Rough figures, taken from calculations and perturbed at random

monoclinic HfO2, Mg on the Hf site; approximate HSE06; ε(0/-2) measured down from the conduction band edge 3.9 eV